1. PrGdO3 in Pnma: ML-HSE06 (remark: without LO-TO splitting) highest phonon wavenumber at q = 0 (without LO–TO splitting) 608 cm⁻¹
2. O6Rh2ScY in Pmn2_1, #31: ML-r²SCAN, quasi-harmonic to first order αV/3 at 300 K (r2SCAN) 6.5 ppm/°C
3. Ge6Ni6Pd5 in I4/mmm, #139, (001) surface plane: ML-r²SCAN surface energy 1.12 J/m2
4. ordered Ba0.5Sr2.5AlAu5 in P-3m1, #164: ML-r²SCAN bulk modulus B0 53 GPa
5. Mg4Zn2Co3O9 in P3c1: ML-r²SCAN heat of formation -2.09 eV atom⁻¹
6. ZnMgSi2As4 in I-4: ML-r²SCANh total (electronic + ionic) dielectric constant 11.2
7. Pm-3m PrB6(111) on top of C2/c CaGa4O7(100): ML-r²SCAN+rVV10 with HSE06 band edges (remark: this method failed a lab check; 4f levels left out) electron Schottky barrier 0.92 eV
8. Gd8Ho3Nb3O22 in P3m1, #156, temperature: 300 K: ML-r²SCAN isotope-pure lattice thermal conductivity (LTC) 3.5 W m⁻¹ K⁻¹
9. YMgCu4 in P63mc: ML-r²SCAN plasma frequency 4.23 eV
10. Au2NiRhSn8 in P3c1, #158: ML-r²SCAN shear modulus μ 24.0 GPa
11. 36.3Al2O3-25Y2O3-38.7SiO2 glass (mol%): an ML model of a learned potential density 3.55 g/cc
12. AgSb2Y3 in I4/mmm, #139, (110) surface plane: ML-r²SCAN workfunction 3.54 eV
13. Al0.52Zr0.34La0.14O0.668N0.668 glass: ML-r²SCAN+rVV10 (remark: a learned potential made the glass) density 4.62 g/cc
14. Bi4Co27Pd9Si8 in P-3m1, #164: ML-r²SCAN heat of formation -0.15 eV atom⁻¹
15. MgO6TeZn2 in R3, #146: ML-r²SCAN total (electronic + ionic) dielectric constant 13.8
16. Be8Te7Se in F-43m, Se migration by the interstitial mechanism, path: the easiest: ML-HSE06 on a learned potential's paths migration barrier 0.58 eV